Estimates for ideal, clean interfaces

V5Si3(100)/ZnSb2O6(100) junction / ML-predicted r2SCAN+rVV10 (remark: this method failed a lab check: work of separation) / interface separation energy 4.31 J/m2
TiB(210)/Y3GaO6(110) junction / ML-predicted r2SCAN+rVV10 (remark: this method failed a lab check: work of separation) / interface separation energy 1.44 J/m2
Ag(111)/Hf2Ge(112) junction / ML-predicted r2SCAN+rVV10 / interface separation energy 2.46 J/m2
Sr(10-10)/RbI(100) junction / ML-predicted r2SCAN+rVV10 (remark: this method failed a lab check: work of separation) / interface separation energy 0.23 J/m2
NbGe2(0001)/Li(100) junction / ML-predicted r2SCAN+rVV10 / interface separation energy 1.75 J/m2
CoGa(110)/V5Si3(110) junction / ML-predicted r2SCAN+rVV10 / interface separation energy 4.08 J/m2
MoB2(10-14)/IrGe4(0001) junction / ML-predicted r2SCAN+rVV10 / interface separation energy 2.73 J/m2
NbAs2(001)/Zr3Al3C5(0001) junction / ML-predicted r2SCAN+rVV10 / interface separation energy 2.6 J/m2